# Approximate values from a learned model for materials that may not exist

Q: What does ML-HSE06 give for orthorhombic RbTlBr₂F₂ (Cmcm)?
A: The estimated Eg is 2.74 eV.

Task: estimate the ML-HSE06 result for monoclinic radium technetium oxide RaTc₂O₈ (C2/m).
Answer: estimated Eg 4.60 eV

Q: What does ML-HSE06 give for CoSnAs (Pmn21)?
A: The estimated Eg is 0.00 eV.

Task: estimate the ML-HSE06 result for triclinic cesium vanadium bromide CsV₂Br₈ (P1̄).
Answer: estimated Eg 0.10 eV

Q: What does ML-HSE06 give for trigonal Al₂Ge₂O₇ (P3̄m1)?
A: The estimated Eg is 5.34 eV.

Q: What does ML-HSE06 give for orthorhombic GeO(SeO₃) (Pnma)?
A: The estimated Eg is 4.72 eV.

Q: What does ML-HSE06 give for trigonal calcium magnesium niobium oxide Ca₃MgNb₂O₉ (P3̄m1)?
A: The estimated Eg is 4.29 eV.

Task: estimate the ML-HSE06 result for orthorhombic ScMgAuSn intermetallic (Pmmm).
Answer: estimated Eg 0.00 eV

Q: What does ML-HSE06 give for tetragonal potassium nickel telluride K₂Ni₃Te₄ (P4/nmm)?
A: The estimated Eg is 0.71 eV.

Q: What does ML-HSE06 give for Ti2BPO8 (P-4)?
A: The estimated Eg is 4.16 eV.

Q: What does ML-HSE06 give for Sr2ZrOSe3 (Immm)?
A: The estimated Eg is 1.68 eV.

Q: What does ML-GW (G₀W₀@r2SCAN) give for rhombohedral ordered Al₀.₇₅Ga₂.₂₅NO₃ (R32)?
A: The estimated Eg is 4.74 eV.